Estimates, from a fitted model

Columns: ML-estimated formation enthalpy [eV/at.]; ML-estimated Debye temperature θ_D [kelvin]; ML-estimated volume per atom [Å³]
Mn5Be2Ga2: -0.17, 479, 12.2
CaO3Zn2: -2.3, 397, 13.1
AgBrI9Sc3: -1.3, 125, 38
BSb3: 0.05, 235, 23
AsTi3: -0.71, 330, 16.1
MoBr5: -0.57, 126, 30
Gd2SiS5: -1.8, 293, 21
BaCO2: -2.2, 249, 16.6
Nb2S3: -1.3, 357, 17.7
AuNi3: 0.00, 317, 12.4
BOF (boron fluoride oxide): -2.8, 388, 11.2
I3La5: -1.1, 151, 35
AuI3 (auric iodide): -0.06, 104, 38
GaMo: -0.18, 414, 15.2
CsInCl4: -1.7, 136, 33
Cs0.71Rb0.29SnI3: -1.0, 115, 45